# Neural-network predictions

Q: What does ML-HSE06, on the structure from r²SCAN+U give for ZnNiGe2O6 in P-3?
A: The electronic dielectric constant is 3.70.

Task: estimate the ML-r²SCAN+U and HSE06 result for CuMgV2O6 in C2221.
Answer: electronic dielectric constant 4.96

Task: estimate the ML-DFT-r2SCAN result for SrZn2HgO4 in P3121.
Answer: clamped-ion permittivity ε_∞ computed with the r2SCAN functional 4.46

Q: What does ML-DFT-HSE06 give for BaSrOI2 in C2/m?
A: The electronic dielectric constant is 3.48.

Task: estimate the ML-r²SCANh result for Ba2YNbO6 in I4/m.
Answer: electronic dielectric constant 4.26

Task: estimate the ML-r²SCAN and r²SCAN+rVV10 result for H14C12N2O in P63/mmc.
Answer: electronic dielectric constant 2.77

Q: What does ML-r²SCANh give for SrSmKS3 in Cmcm?
A: The electronic dielectric constant is 4.29.

Q: What does ML-DFT-HSE06 give for Ga2Bi2Sb2O9 in Pbam?
A: The electronic dielectric constant is 4.53.

Q: What does ML-DFT-r2SCAN give for Be3ScN3 in R-3?
A: The clamped-ion permittivity ε_∞ computed with the r2SCAN functional is 5.84.

Q: What does ML-DFT-r2SCAN give for BBi2O4I in P4/mmm?
A: The electronic dielectric constant is 5.87.

Task: estimate the ML-DFT-r2SCAN result for Mg(H2PO2)2 in F222.
Answer: clamped-ion permittivity ε_∞ computed with the r2SCAN functional 2.38

Q: What does ML-DFT-r2SCAN give for HgTaO3 in I4122?
A: The electronic dielectric constant is 5.59.

Q: What does ML-DFT-HSE06 give for Rb2Ge3P3 in C2/m?
A: The electronic dielectric constant is 6.68.

Task: estimate the ML-PBEsol+U result for Ba3BiFeTi3O12 in R3m.
Answer: electronic dielectric constant 6.42

Task: estimate the ML-DFT-r2SCAN result for YBr3 in R-3c.
Answer: electronic dielectric constant 3.40

Q: What does ML-DFT-HSE06 give for GeY2S4 in Pnma?
A: The electronic dielectric constant is 6.34.

Task: estimate the ML-DFT-HSE06 result for Y4AgBiSe8 in R3m.
Answer: electronic dielectric constant 6.58

Q: What does ML-DFT-HSE06 give for Bi2MnInO6 in P1?
A: The electronic dielectric constant is 5.51.

Task: estimate the ML-r²SCAN+rVV10 and HSE06 result for K2CoTe2 in Ibam.
Answer: electronic dielectric constant 4.58

Task: estimate the ML-r²SCAN and HSE06 result for Hf2CO2 in Pmn21.
Answer: electronic dielectric constant 7.41

Task: estimate the ML-r²SCAN+U and HSE06 result for CdNi2F6 in P42/mnm.
Answer: electronic dielectric constant 2.40

Q: What does ML-DFT-r2SCAN give for NaO in P-6m2?
A: The clamped-ion permittivity ε_∞ computed with the r2SCAN functional is 2.44.

Task: estimate the ML-DFT-HSE06 result for FrNaTe in Pnma.
Answer: electronic dielectric constant 4.31

Task: estimate the ML-B3LYP result for BeP2 in I41/a.
Answer: electronic dielectric constant 8.3

Task: estimate the ML-r²SCAN+U and HSE06 result for RbCo(SO4)2 in C2/m.
Answer: electronic dielectric constant 3.04

Q: What does ML-DFT-r2SCAN give for Pr2NiZrO6 in P212121?
A: The clamped-ion permittivity ε_∞ computed with the r2SCAN functional is 4.81.

Q: What does ML-DFT-HSE06 give for K2PtTe3O12 in P-1?
A: The electronic dielectric constant is 3.67.

Q: What does ML-DFT-HSE06 give for CaCr2F10 in C2?
A: The electronic dielectric constant is 2.27.

Task: estimate the ML-r²SCAN and r²SCAN+rVV10 result for CsPbVSe4 in Pnma.
Answer: electronic dielectric constant 6.99

Q: What does ML-HSE06, on the structure from r²SCAN+U give for Y2Cu6Ge2WO14 in P21?
A: The electronic dielectric constant is 4.30.

Task: estimate the ML-DFT-r2SCAN result for La3AuSnS7 in P63.
Answer: electronic dielectric constant 6.98

Q: What does ML-r²SCANh give for NaZnGaSe3 in Fddd?
A: The electronic dielectric constant is 5.17.